Machine-learning estimates for real and hypothetical materials (not simulated directly)

* tetragonal TiSb₂(101) on hexagonal BaNiO₃(112̄0): ML-r²SCAN+rVV10 with HSE06 band edges (remark: this method failed a lab check) n-SBH 0.45 eV
* tetragonal Pd₄Se(001) on hexagonal SrP(101̄0): ML-r²SCAN+rVV10 with HSE06 band edges (remark: this method failed a lab check) n-SBH 0.63 eV
* tetragonal Hf₂Ge(101) on cubic BaF₂(111), coincidence cell 2: ML-r²SCAN+rVV10 with HSE06 band edges (remark: this method failed a lab check) n-SBH 1.82 eV
* cubic YbHg(100) on hexagonal WSe₂(0001): ML-r²SCAN+rVV10 with HSE06 band edges (remark: this method failed a lab check) n-SBH 0.44 eV
* fcc Cu(110) on orthorhombic Bi₂TeO₅(100): ML-r²SCAN+rVV10 with HSE06 band edges (remark: this method failed a lab check) n-SBH 0.60 eV
* Cmcm ScGe(111) on Fm-3m LaP(100): ML-r²SCAN+rVV10 with HSE06 band edges (remark: this method failed a lab check) n-SBH -0.44 eV
* cubic TiC(100) on cubic HfPdSn(110): ML-r²SCAN+rVV10 with HSE06 band edges (remark: this method failed a lab check) n-SBH 0.12 eV
* fcc Pt(100) on monoclinic YNbO₄(010): ML-r²SCAN+rVV10 with HSE06 band edges (remark: this method failed a lab check) n-SBH 1.38 eV
* hexagonal TaB₂(0001) on rhombohedral LaAlO₃(0001): ML-r²SCAN+rVV10 with HSE06 band edges (remark: this method failed a lab check) n-SBH 1.17 eV
* Cmce Ga(111) on P42/mnm SnO2(100): ML-r²SCAN+rVV10 with HSE06 band edges (remark: this method failed a lab check) n-SBH -0.40 eV
* tetragonal NbAs(001) on trigonal La₂O₃(0001): ML-r²SCAN+rVV10 with HSE06 band edges (remark: this method failed a lab check) n-SBH 1.22 eV
* TiSi₂(111) [Fddd] on perovskite YScO₃(110): ML-r²SCAN+rVV10 with HSE06 band edges (remark: this method failed a lab check) n-SBH 2.52 eV
* Heusler Co₂MnGe(100) on rhombohedral Ga₂O₃(0001): ML-r²SCAN+rVV10 with HSE06 band edges (remark: this method failed a lab check) n-SBH 0.99 eV
* cubic VH₂(111) on monoclinic V₂O₅(001): ML-r²SCAN+rVV10 with HSE06 band edges (remark: this method failed a lab check) n-SBH 0.35 eV
* tetragonal FePd(100) on tetragonal HgCdTe₂(112) [zincblende (110)]: ML-r²SCAN+rVV10 with HSE06 band edges (remark: this method failed a lab check) n-SBH -0.36 eV
* cubic MgAu(100) on cubic CoO(100): ML-r²SCAN+rVV10 with HSE06 band edges (remark: this method failed a lab check) n-SBH 2.02 eV
* I4/mmm ZrAl3(001) on C2221 Y3TaO7(100): ML-r²SCAN+rVV10 with HSE06 band edges (remark: this method failed a lab check) n-SBH 1.08 eV
* P63/mmc Ru(0001) on P42/mcm AgTaF6(102): ML-r²SCAN+rVV10 with HSE06 band edges (remark: this method failed a lab check) n-SBH 2.76 eV
* Pm-3n V3Sb(100) on P-31m CaSb2O6(10-12): ML-r²SCAN+rVV10 with HSE06 band edges (remark: this method failed a lab check) n-SBH 0.32 eV
* hexagonal NdGa₂(0001) on cubic NaCl(100), coincidence cell 2: ML-r²SCAN+rVV10 with HSE06 band edges (remark: this method failed a lab check; 4f levels left out) n-SBH 0.88 eV
* P-6m2 ZrTe(10-11) on R-3m Ba3Nb2O8(0001): ML-r²SCAN+rVV10 with HSE06 band edges (remark: this method failed a lab check) n-SBH 0.68 eV
* Fm-3m ErAs(100) on F-43m AlSb(100): ML-r²SCAN+rVV10 with HSE06 band edges (remark: this method failed a lab check; 4f levels left out) n-SBH 1.40 eV
* hexagonal WN(0001) on Ruddlesden-Popper Ba₂ZrS₄(001): ML-r²SCAN+rVV10 with HSE06 band edges (remark: this method failed a lab check) n-SBH -0.96 eV
* fluorite-type PrH₂(110) on orthorhombic InS(100): ML-r²SCAN+rVV10 with HSE06 band edges (remark: this method failed a lab check; 4f levels left out) n-SBH 0.04 eV